Estimates for ideal, clean interfaces

Task: estimate the ML-estimated r2SCAN+rVV10 result for Ru7B3(10-10) grown on HgIn(01-12).
Answer: work of separation 2.77 J/m²

Task: estimate the ML-estimated r2SCAN+rVV10 result for RhSi(110) grown on ZrOS(110) (remark: this method failed a lab check: work of separation).
Answer: work of separation 1.29 J/m²

Task: estimate the ML-estimated r2SCAN+rVV10 result for SnO(001) grown on LiTaO3(11-20).
Answer: work of separation 0.46 J/m²

Q: What does ML-estimated r2SCAN+rVV10 give for CrB4(001) grown on TlBiTe2(0001) (remark: this method failed a lab check: work of separation)?
A: The work of separation is 0.96 J/m².

Task: estimate the ML-estimated r2SCAN+rVV10 result for IrGe4(10-11) grown on BaPd(111).
Answer: work of separation 1.75 J/m²

Task: estimate the ML-estimated r2SCAN+rVV10 result for MnPS3(001) grown on FeAs2(010).
Answer: work of separation 0.32 J/m²

Q: What does ML-estimated r2SCAN+rVV10 give for PbTe(100) grown on AgScO2(0001)?
A: The work of separation is 1.32 J/m².

Q: What does ML-estimated r2SCAN+rVV10 give for Sb(0001) grown on SrGeTeO6(11-22) (remark: this method failed a lab check: work of separation)?
A: The work of separation is 0.8 J/m².

Task: estimate the ML-estimated r2SCAN+rVV10 result for the NiAl(110)/NaCl(001) (rock salt type) interface (remark: this method failed a lab check: a work of adhesion's change between two substrates).
Answer: work of separation 0.34 J/m²

Task: estimate the ML-estimated r2SCAN+rVV10 result for V2C(010) grown on Ta5N6(0001).
Answer: work of separation 3.23 J/m²

Q: What does ML-estimated r2SCAN+rVV10 give for FeRh(110) grown on Rb2Se3(110) (remark: this method failed a lab check: work of separation)?
A: The work of separation is 1.46 J/m².

Q: What does ML-estimated r2SCAN+rVV10 give for Sn(100) on Bi2O3(010) (bismite structure) (remark: this method failed a lab check: a work of adhesion's change between two substrates)?
A: The work of separation is 0.57 J/m².

Q: What does ML-estimated r2SCAN+rVV10 give for ZnSnAs2(110) grown on tetragonal BaTiO3(100)?
A: The work of separation is 0.65 J/m².

Q: What does ML-estimated r2SCAN+rVV10 give for PbS(100) grown on NaF(100)?
A: The work of separation is 0.29 J/m².

Q: What does ML-estimated r2SCAN+rVV10 give for Ga(001) grown on MgAu(110)?
A: The work of separation is 1.55 J/m².

Q: What does ML-estimated r2SCAN+rVV10 give for Fe(100) grown on Ti2GaN(0001)?
A: The work of separation is 4.62 J/m².

Q: What does ML-estimated r2SCAN+rVV10 give for Ti3Se4(11-20) grown on BiCuS2(001) (remark: this method failed a lab check: work of separation)?
A: The work of separation is 0.31 J/m².

Task: estimate the ML-estimated r2SCAN+rVV10 result for hexagonal NbN(10-10) grown on NdB6(111).
Answer: work of separation 1.76 J/m²

Task: estimate the ML-estimated r2SCAN+rVV10 result for InSb(111)A grown on GaS(0001).
Answer: work of separation 0.25 J/m²

Task: estimate the ML-estimated r2SCAN+rVV10 result for YPd3(110) grown on cubic HfO2(110) (remark: this method failed a lab check: work of separation).
Answer: work of separation 1.6 J/m²

Q: What does ML-estimated r2SCAN+rVV10 give for tetragonal YSi2(101) grown on ThGe(100)?
A: The work of separation is 1.53 J/m².

Task: estimate the ML-estimated r2SCAN+rVV10 result for Ta3Al2C(100) grown on Nb5N6(10-10).
Answer: work of separation 3.9 J/m²

Task: estimate the ML-estimated r2SCAN+rVV10 result for TaP(001) grown on Ni2In3(01-11).
Answer: work of separation 3.45 J/m²

Q: What does ML-estimated r2SCAN+rVV10 give for HfGe2(010) grown on LuRh2(111)?
A: The work of separation is 3.82 J/m².

Task: estimate the ML-estimated r2SCAN+rVV10 result for HfB2(11-20) grown on Ni2In3(10-10).
Answer: work of separation 3.16 J/m²

Task: estimate the ML-estimated r2SCAN+rVV10 result for P-3m1 La2O3(0001) on C2/c LaNbO4(110).
Answer: work of separation 1.1 J/m²

Q: What does ML-estimated r2SCAN+rVV10 give for NbB2(0001) grown on MgF2(101) (remark: this method failed a lab check: work of separation)?
A: The work of separation is 1.14 J/m².

Q: What does ML-estimated r2SCAN+rVV10 give for ε-GaSe(0001) grown on RbHoO2(10-11)?
A: The work of separation is 0.26 J/m².

Task: estimate the ML-estimated r2SCAN+rVV10 result for Pd7Se2(001) grown on B13C2(01-12).
Answer: work of separation 3.76 J/m²

Q: What does ML-estimated r2SCAN+rVV10 give for ScGe2(010) grown on ThCl4(001) (remark: this method failed a lab check: work of separation)?
A: The work of separation is 0.97 J/m².

Task: estimate the ML-estimated r2SCAN+rVV10 result for 1T'-MoTe2(001) grown on TbPO4(100) (remark: this method failed a lab check: work of separation).
Answer: work of separation 0.32 J/m²

Task: estimate the ML-estimated r2SCAN+rVV10 result for TmIn3(100) grown on Be2C(111) (remark: this method failed a lab check: work of separation).
Answer: work of separation 1.08 J/m²